Estimated by a model fitted to DFT

compound; case; theory; remark; position of the 0/-1 level above the VBM [eV]
wurtzite AlN; Zr on the Al sublattice with the Se-on-N substitution as its nearest neighbour; ML-estimated HSE06; shallow levels aren't counted; 5.41